# Properties predicted by machine learning for real and hypothetical materials (not calculations)

[ML-r²SCAN] Ru (P6_3/mmc), dilute limit of Ga doping: E_sol relative to the pure solute element = -0.06 eV
[ML-r²SCAN] Ca2Ga6Zn9 (P6/mmm): formation energy = -0.18 eV atom⁻¹
[ML-r²SCAN] glassy Zr–B–O–N (28.4 at.% Zr, 11 at.% B, 35.1 at.% O and 25.4 at.% N) (remark: a learned potential made the glass): DC dielectric constant = 22.8
[ML-HSE06 + spin-orbit coupling] InxAl1−xSb (x = 0.625)/CdxMg1−xTe (x = 0.5625) interface on InP0.25Sb0.75(001) (remark: this method failed a lab check): valence band offset ΔEv (positive if lower in Cd0.5625Mg0.4375Te) = 0.89 eV
[ML-r2SCAN+rVV10] NdSb(102) (P4/mmm): surface energy γ = 0.76 J m-2
[ML-r²SCAN] glassy Sc–Y–Al–O (15.2 at.% Sc, 14.8 at.% Y, 10 at.% Al and 60 at.% O) (remark: a learned potential made the glass): DC dielectric constant = 16.8
[ML-r2SCAN+rVV10] Co(10-10)–single-layer BiOCl interface: ideal work of separation (unrelaxed) = 0.54 J m-2
[ML-HSE] C6H20N4Si (P-1), H vacancy (remark: further charges may be stable): E(+/0) - E_VBM = 1.16 eV
[ML-r²SCAN] Ni6O (P-31c), point defect V_O^{0}, under oxygen-rich conditions: ΔEf = 2.14 eV
[ML-r2SCAN with HSE06's shift] amorphous Si64Mg31Zr5 oxide (remark: a learned potential made the glass; this method failed a lab check): estimated band gap energy by the Tauc method = 5.94 eV
[ML-r2SCAN+U+rVV10] KCdNpCl6 (P-31c): average electron effective mass = 9.7 m₀
[ML-r2SCAN with HSE06 band edges] LaCu2 on 4H-SiC(0001) (remark: this method failed a lab check): Schottky barrier Φn = 1.24 eV
[ML-r2SCAN with HSE06 band edges] film of Au3In on Ga2AsP(001) (remark: this method failed a lab check): Schottky barrier Φn = 1.31 eV
[an ML model of a dielectric-dependent hybrid + spin-orbit coupling] LaLuO3/AgTaO3 on LaSc0.75In0.25O3(001) (remark: this method failed a lab check): conduction band offset ΔEc (positive if lower in LaLuO3) = -3.16 eV
[ML-r2SCAN+rVV10 with HSE06 band edges] Ru(0001)–single-layer PtSe2 interface (remark: this method failed a lab check): Schottky barrier Φn = 1.13 eV